Estimated by a model fitted to DFT

surrogate r²SCAN+rVV10 gives IrO2(101) grown on Pd3B(001) a work of separation W_sep of 2.21 J m-2.

surrogate r²SCAN+rVV10 gives Hf2Te(100) grown on Y3TaO7(100) (remark: this method failed a lab check: work of separation) a work of separation W_sep of 1.84 J m-2.

surrogate r²SCAN+rVV10 predicts that Co2MnSi(110) grown on PrMg(110) has a work of separation W_sep of 3.09 J m-2.

surrogate r²SCAN+rVV10 predicts that Pm-3m Sc3InN(100) on Fm-3m NaCl(100) (remark: this method failed a lab check: work of separation) has a work of separation W_sep of 0.42 J m-2.

surrogate r²SCAN+rVV10 gives Im-3m W(111) on Pm-3m YMg(100) a work of separation W_sep of 3.54 J m-2.

surrogate r²SCAN+rVV10 predicts that Pt(100) grown on Bi2SiO5(100) (remark: this method failed a lab check: work of separation) has a work of separation W_sep of 1.91 J m-2.

surrogate r²SCAN+rVV10 gives NbPd3(101) grown on Ag(111) a work of separation W_sep of 2.77 J m-2.

surrogate r²SCAN+rVV10 gives VB(010) grown on Ba3P4(010) (remark: this method failed a lab check: work of separation) a work of separation W_sep of 2.56 J m-2.

surrogate r²SCAN+rVV10 predicts that Al(111) bonded to RuO2(110) (remark: this method has passed no lab check, and failed one on pairs that react) has a work of separation W_sep of 3.48 J m-2.

surrogate r²SCAN+rVV10 gives P42/mnm RuO2(100) on P-6m2 MoP(10-10) a work of separation W_sep of 2.22 J m-2.

surrogate r²SCAN+rVV10 gives Er(10-10) grown on RbSmS2(0001) (remark: this method failed a lab check: work of separation) a work of separation W_sep of 0.23 J m-2.

surrogate r²SCAN+rVV10 predicts that Li(110) bonded to YVO4(100) (remark: this method failed a lab check: a work of adhesion's change between two substrates) has a work of separation W_sep of 1.21 J m-2.